Predictions of a model fitted to DFT for materials that may not exist

Calculations on Co3Pd2Ga8 [Pmm2, no. 25] with ML-r²SCAN yield an electrical resistivity at 300 K of 24 uOhm cm.